Neural-network predictions:

When Bi_Y in YBi7Ti6O24 in No. 1 is calculated with ML-r2SCAN with HSE06 band edges (remark: further charges may be stable), the transition level above valence band (0/-1) is 3.34 eV.
We ran ML-r²SCAN on KUS3 in No. 140 and found that its electronic permittivity by r2SCAN is 8.1.
When Ni2N2Zn3Ge in No. 224 is calculated with ML-r2SCAN+rVV10, the shear modulus is 52 GPa.
We ran ML-r2SCAN+D3 on glassy Te0.86Sb0.07As0.07 (remark: a learned potential made the glass) and found that its estimated gap without tail states is 0.85 eV.